Quick answer: NbBaTiVSm has a room-temperature ML-estimated Debye temperature of 240 K.
LaH<sub>5</sub>Ge<sub>2</sub>O<sub>8</sub> has an ML-estimated E_g that is 6.0 eV.
Correction: the ML-estimated highest optical mode frequency of SrBa<sub>5</sub>O<sub>6</sub> is 280 cm^-1.
Bear in mind that YbLa<sub>3</sub> has an ML-estimated melting point of 1301 K.
The ML-estimated band gap E_g of Ca<sub>0.13</sub>Eu<sub>0.87</sub>Se<sub>3</sub> is roughly 0.96 eV.
Moreover, La<sub>0.49</sub>Nd<sub>0.49</sub>FeO<sub>3</sub> has an ML-estimated static dielectric constant of 26.8.
Slide 4: Gd<sub>0.1</sub>La<sub>0.9</sub>RhAl<sub>4</sub>Si<sub>2</sub> at a glance
ML-estimated Debye θ: 361 K
The accepted ML-estimated band gap of Ca<sub>0.3</sub>Sr<sub>0.7</sub>MnO<sub>3</sub> (P6<sub>3</sub>/mmc, No. 194) is 1.99 electron volts.
OK so Rb3Ga2As3 has an ML-estimated E_g of 1.10 eV.
Panel (b): Na2P4Se4O19, room-temperature ML-estimated band gap energy 4.41 eV.
The ML-estimated maximum zone-centre phonon frequency of GdInSi equals 288 cm⁻¹.
Ti2GaCe0.59N0.41 (room temperature) — ML-estimated Debye temperature: 340 K
The ML-estimated volume per atom of ScSbO4 is close to 11.0 Å³.
At room temperature the ML-estimated lattice constant of ScCuSi (P6<sub>3</sub>/mcm, No. 193) is approximately 5.436 Å.
AlNi<sub>3</sub>N has an ML-estimated Debye temperature of 366 K.
MnH4PO5F is known to have a room-temperature ML-estimated total thermal conductivity of 1.4 W/(m K).